Estimated by a model fitted to DFT

monoclinic HfO2, Lu–N complex (Lu_{Hf}–N_{i}) | surrogate HSE | binding energy (positive if they attract) (Lu_Hf(-1) + N_i(+1) → Lu_Hf–N_i(0)): 0.55 eV
c-Si, Ge–Ni complex (Ge_{Si}–Ni_{i}) | ML-HSE | binding energy (positive if they attract) (Ge_Si(0) + Ni_i(0) → Ge_Si–Ni_i(0)): -0.07 eV
AlN (P63mc), Br diffusing interstitially, wurtzite, triply positive | estimated r²SCAN | migration barrier: 1.98 eV
alpha-quartz SiO2 (P3221), Mg on Si's site next to Re on Si's site | ML-HSE (remark: shallow levels aren't counted) | transition level above valence band (0/-1): 3.39 eV
Al2O3 (C2/m), Hf diffusing interstitially, θ-phase, singly positive | ML-predicted r²SCAN | migration barrier: 1.54 eV
Ge (Fd-3m), diffusion of the I_{Ge}-V_{Ge} complex, diamond-cubic, doubly negative | ML-estimated r²SCAN | migration barrier: 1.3 eV
rutile SnO2 (P42/mnm), Li–H complex (Li_{Sn}–H_{i}) | ML-estimated HSE | binding energy (positive if they attract) (Li_Sn(+1) + H_i(+1) → Li_Sn–H_i(+2)): 0.65 eV
3C-SiC (F-43m), B on Si's site next to Ga on Si's site | ML-predicted HSE (remark: shallow levels aren't counted) | transition level above valence band (-1/-2): 1.04 eV
diamond (C), Mo–S complex (Mo_{C}–S_{C}) | ML-estimated HSE (remark: shallow levels aren't counted) | transition level above valence band (+1/0): 2.99 eV
β-Ga2O3, In–Y complex (In_{Ga}–Y_{Ga}) | ML-estimated HSE | binding energy (positive if they attract) (Fermi level at mid-gap): -0.02 eV
InGaZnO4 (P2/m), Si on Zn's site next to Ti on In's site, an ordered alloy | estimated HSE | binding energy (positive if they attract) (Si_Zn(+2) + Ti_In(+1) → Si_Zn–Ti_In(+3)): -0.47 eV
cubic BN, O–Ta complex (O_{N}–Ta_{B}) | ML-predicted HSE | binding energy (positive if they attract) (O_N(+1) + Ta_B(+1) → O_N–Ta_B(+2)): -0.21 eV
ordered Hf0.5Zr0.5O2 (Pc), Ga–Ta complex (Ga_{Hf}–Ta_{Zr}), an ordered alloy | surrogate HSE | binding energy (positive if they attract) (Ga_Hf(+1) + Ta_Zr(+1) → Ga_Hf–Ta_Zr(+2)): 0.06 eV
ZB GaAs, Re–K complex (Re_{Ga}–K_{i}) | surrogate HSE | binding energy (positive if they attract) (between neutral defects): 0.62 eV
cubic Y2O3, C–F complex (C_{Y}–F_{O}) | ML-predicted HSE (remark: shallow levels aren't counted) | transition level above valence band (+4/+3): 0.02 eV
Cu2O (Pn-3m), Pd diffusing interstitially, cuprite, triply positive | ML-r²SCAN | migration barrier: 0.81 eV